| crystal | space group | theory | predicted Eg [eV] |
|---|---|---|---|
| orthorhombic Nb₂TaGe | Pmma | ML-r2SCAN | 0.0 |
| tetragonal Ge₂Bi₅SbO₁₃ | P4₂nm | ML-r2SCAN | 2.1 |